Read every value below as a machine-learned estimate of what the stated method would give, not as a calculation or measurement. Some random noise has been added.

The ML-estimated DFT (r2SCAN) functional places the energy of segregation (dopant at the optimal interface site minus dopant in the semiconductor) for N at an interstitial site at the boundary between SiGe(100) and a film of Ni₂Si (Co2Si type) (remark: an idealized interface) at about -1.88 eV.
The ML-estimated DFT (r2SCAN) prediction for the segregation energy per dopant atom of the Zr_i defect at an interface site in the Fe₃Si (D03)/SiGe(110) stack (remark: an idealized interface) is -2.7 eV.
This section concerns interstitial C at the interface between amorphous SiₓGe₁₋ₓO₂ (x = 0.9) and Si(100) (remark: an idealized interface; a learned potential made the glass), whose segregation energy (final minus initial energy as the dopant leaves the semiconductor interior for the best interface site) in ML-estimated DFT (r2SCAN) is -0.6 eV.
Modelling an extra Nb atom between lattice sites at the plane of contact between Pb and Si(110) (remark: an idealized interface) with ML-estimated DFT (r2SCAN), one finds that the energy of segregation (dopant at the optimal interface site minus dopant in the semiconductor) is -1.2 eV.
For a substitutional Ge atom at the junction of YZn₃ (relaxed from COD 2106397) and Si(110) (remark: an idealized interface), the ML-estimated DFT (r2SCAN) best-site segregation energy is 0.1 eV.
For a system consisting of Te on a host lattice site at the interface that Ge(111) forms with Zr₂Si (remark: an idealized interface), the ML-estimated DFT (r2SCAN) interface segregation energy (referenced to the dopant inside the semiconductor, negative if the best interface site attracts it) is -2.35 eV.
Q: What is the ML-estimated DFT (r2SCAN) interfacial dopant segregation energy for Te substituting for Si at the boundary between Si(100) and a film of RhGe (MnP type) (remark: an idealized interface)? A: about -1.5 eV.
For a system consisting of Mg₂La (relaxed from COD 2206344) on Si(111) with one Li atom in an interstitial position at the interface (remark: an idealized interface), the ML-estimated DFT (r2SCAN) bulk-to-interface transfer energy (dopant energy at the best interface site minus that in the semiconductor) is about -0.7 eV.
ML-estimated DFT (r2SCAN) dopant segregation energy (positive if the dopant prefers the semiconductor interior to every interface site) for HfC on SiGe(100) with the Al-on-Si substitution at the interface (remark: an idealized interface): -1.13 eV.
